Estimated by a model fitted to DFT

{"compound": "KCuO2 (010) covered by SrMoO4 (001)", "method": "estimated r²SCAN+rVV10", "interface separation energy [J m⁻²]": 0.21}
{"compound": "Mg2Si (110) covered by Ti (0001)", "method": "estimated r²SCAN+rVV10", "remark": "this method failed a lab check: work of separation", "interface separation energy [J m⁻²]": 2.61}